Estimates from a network trained on simulations for known or invented materials (not first-principles results)

Compound; Theory; Electron barrier [eV]
Pd(111) on PbO(001) (litharge structure); ML-r2SCAN+rVV10 with HSE06 band edges; 0.94
Cu3Au(111) on GaN(10−10) (wurtzite structure); ML-r2SCAN+rVV10 with HSE06 band edges; 1.52